A fitted model's guesses for real and hypothetical materials (not first-principles results):

monoclinic NaAgBe₂Cl₆ in C2/c by ML-r²SCAN shifted to the HSE06 gap → direct contribution to the absorption coefficient at 589 nm 0.0 per μm
Mg3Fe2H14 in P-4 by ML-r²SCAN shifted to the HSE06 gap → direct contribution to the absorption coefficient at 589 nm 0.0 per μm
orthorhombic BaYCuSe₃ in Pnma by ML-r²SCAN shifted to the HSE06 gap → direct contribution to the absorption coefficient at 589 nm 0.1 per μm
triclinic Pr₃CCl₅ in P1̄ by ML-r²SCAN+rVV10 shifted to the HSE06 gap → direct contribution to the absorption coefficient at 589 nm 12.2 per μm
orthorhombic Ho₃InS₆ in Cmc2₁ by ML-r²SCAN shifted to the HSE06 gap + spin-orbit coupling → direct contribution to the absorption coefficient at 589 nm 0.0 per μm
tetragonal Cs₂MgCdP₂ in P4̄m2 by ML-r²SCAN+rVV10 shifted to the HSE06 gap → direct contribution to the absorption coefficient at 589 nm 2.9 per μm
Mg3Al4Cr2O12 in C2/m by ML-r²SCAN+U shifted to the HSE06 gap → direct contribution to the absorption coefficient at 589 nm 0.0 per μm
tetragonal Li₅TlF₈ in I4̄ by ML-r²SCAN shifted to the HSE06 gap → direct contribution to the absorption coefficient at 589 nm 0.0 per μm